Estimated by a model fitted to DFT

1. monoclinic HfO2 (space group P21/c), Lu on Hf's site next to interstitial C: surrogate hybrid DFT (HSE06) binding energy (positive means attraction) for Fermi level at the conduction band minimum -0.48 eV